# Neural-network predictions for known or invented materials (not calculations)

Q: What does ML-r²SCAN give for AuBiF₆ (space group P1̄)?
A: The B/G is 2.01.

Task: estimate the ML-r²SCAN result for Sr₃La₃BeAs₃O₄ (space group P1̄).
Answer: B/G 1.76